Estimates, from a fitted model

# ML-estimated thermal conductivity [W/(cm K)]
Al0.83B0.17N: 0.104
Sr5Ga2Sb6: 0.0109
Rb3Nd3Sb4: 0.0117
KAlSbClO6: 0.0223
CdGaAs2: 0.0441
HgSr4Te5: 0.0084
CeFe4Ta12: 0.088
K0.9Cs0.1YbO2: 0.0350